These calculated values have been blurred a little, so none is exact

crystal  symmetry  system  functional  remark  result
4H-SiC  -  S substituting for C immediately neighbouring C substituting for Si  approximate HSE06  C_Si–S_C(+2) can rearrange into a lower defect; C_Si–S_C can rearrange into a lower defect  transition level below conduction band (+2/+1) 2.14 eV
diamond  -  complex of Si on the C sublattice and the H interstitial at nearest-neighbour separation  approximate HSE06  Si_C–H_i(0) is lower with its parts further apart  transition level below conduction band (+1/0) 3.78 eV
α-Al2O3  R-3c  Zr occupying one Al site and N substituting for O on neighbouring sites  approximate HSE06  -  transition level below conduction band (0/-1) 0.97 eV
HfZrO4  Pc  vacant oxygen site beside a vacant hafnium site, an ordered alloy  approximate HSE06  -  transition level below conduction band (-2/-3) 0.61 eV
β-Ga2O3  -  carbon in place of one oxygen atom paired with a vacancy on the oxygen site  approximate HSE06  the host may rearrange around C_O–v_O(+4)  transition level below conduction band (+4/+2) 2.56 eV
α-quartz SiO2  -  N on the O sublattice next to the Zr-on-Si substitution  approximate HSE06  -  CBM-referenced depth of ε(+2/+1) 5.6 eV
baddeleyite-type HfO2  -  carbon at an oxygen site next to carbon in place of one oxygen atom  approximate HSE06  a level of C_O–C_O may be missing  energy of the -2/-4 transition below the conduction band bottom 0.88 eV
anatase TiO2  -  Mg substituting for Ti paired with a H_i interstitial  approximate HSE06  the host may rearrange around Mg_Ti–H_i(+1)  depth of the +1/-1 level below the CBM 2.41 eV